Estimates for ideal, clean interfaces

With estimated r²SCAN+rVV10, we obtain for a Fd-3m ZnAl2S4(110)/Fd-3m Ge(110) junction a work of separation per unit area of 0.89 J/m².
With estimated r²SCAN+rVV10, we obtain for I4/mcm Ni2B(101) on Pm-3m TmTl(100) a work of separation per unit area of 3.8 J/m².